Approximate values from a learned model (not first-principles results).

At the ML-r2SCAN with HSE06 band edges level, interstitial Ac in monoclinic Ac1 F1 Se1 in #11 (remark: further charges may be stable) shows a (+/0) level relative to the valence band maximum of 2.80 eV.
At the ML-DFT-HSE06 level, Si0.92Al0.08O1.215N0.496 glass (remark: a learned potential made the glass) shows an estimated band gap (tail states included) of 4.86 eV.
At the ML-DFT-r2SCAN level, RbAcMo2O8 in P4/nnc shows a heat of formation of -2.65 eV per atom.
At the ML-DFT-HSE06 level, interstitial H in orthorhombic Br3 Cu3 P4 S3 in #62 (remark: further charges may be stable) shows a (+/0) level relative to the valence band maximum of 0.68 eV.
At the ML-DFT-r2SCAN level, amorphous Si77Al14Sc9 oxide (remark: a learned potential made the glass) shows a form. energy of -2.99 eV per atom.
According to ML-r2SCAN+rVV10 with HSE06 band edges, P63/mmc Ho(10-10) on Fdd2 Sr3P4(010) (remark: this method failed a lab check; 4f levels left out) has an electron barrier height of 0.26 eV.
At the ML-r2SCAN with HSE06 band edges level, interstitial I in Li3IO3 in I-43m (remark: further charges may be stable) shows a (+/0) level relative to the valence band maximum of 1.86 eV.
According to ML-DFT-r2SCAN, a largely disordered Re3Ca gate on amorphous ZrO2 (remark: a learned potential made the glass; this method failed a lab check) has a Φm,eff of 3.57 eV.
At the ML-DFT-HSE06 level, orthorhombic Fe1 Ge1 N1 O1 in #19 shows an estimated energy band gap of 1.96 eV.
At the ML-r2SCAN+rVV10 level, ML MoS2 in contact with Ti2CCl2 shows an unrelaxed separation energy per unit area of 0.30 J/m².
At the ML-DFT-HSE06 level, a P-on-S substitution in rhombohedral Ag1 C1 N1 S1 in #160 (remark: further charges may be stable) shows an acceptor ionization energy (0/-) of 1.42 eV.
According to ML-r2SCAN+D3, Ga17Te46Se37 glass (at.%) (remark: a learned potential made the glass) has a form. energy of -0.16 eV per atom.
According to ML-r2SCAN+rVV10, (HfO2)0.56(SiO2)0.36(TiO2)0.08 glass (remark: a learned potential made the glass) has a dens. of 6.26 g/cm3.
According to ML-r2SCAN+rVV10, Li(110) deposited on Pt2Si(112) (remark: this method failed a lab check) has an interfacial work of separation of 2.78 J/m².
According to ML-DFT-r2SCAN, CaCoAsH in P4/nmm has a resistivity ρ at 300 K of 29.0 micro-ohm cm.
At the ML-r2SCAN+rVV10 level, ML WSi2N4 in contact with Ta(110) shows an unrelaxed separation energy per unit area of 0.34 J/m².